Machine-learning estimates, not calculations

According to ML-estimated r2SCAN+rVV10, the hexagonal TiB2(10-12)/proustite Ag3AsS3(11-20) interface (remark: this method failed a lab check: work of separation) has a separation work of 2.7 J m⁻².
At the ML-estimated r2SCAN+rVV10 level, I4/mmm In(110) on P21/m PbTi3O7(001) (remark: this method failed a lab check: work of separation) shows a separation work of 0.6 J m⁻².